According to ML-r²SCAN, triclinic Ba14Sr2Mg7ZnO36 (P-1, no. 2) has an electron Fröhlich coupling constant of 5.2.
At the ML-r²SCAN level, Ga3Si2Ni3Rh (Pnma) shows an interband ε2 at 2 eV of 17.4.
At the ML-r²SCAN level, trigonal La3Ho14C7N15O21 (P-3m1, no. 164) shows a zero-point energy (ZPE) of 81 meV/atom.
According to ML-r²SCAN, monoclinic Nb2PdS4 (C2/m, no. 12) has a stiffness matrix element C13 of 62 GPa.
At the ML-r²SCAN level, rhombohedral Hf4MgIr3 (R-3m, no. 166) shows a longitudinal wave velocity of 3.98 km/s.
According to ML-r²SCAN + SOC, monoclinic Sr4Te12MoW3O48 (P2, no. 3) has an electronic band gap at the r2SCAN+SOC level of 1.63 eV.
At the ML-r²SCAN level, orthorhombic BaAgScS3 (Cmcm, no. 63) (T = 300 K) shows a percentage contribution of tunneling to thermal conductivity of 10.6.
At the ML-r²SCAN level, orthorhombic In3Ga4Ge4 (Amm2, no. 38) shows an interband ε2 at 1.25 eV of 62.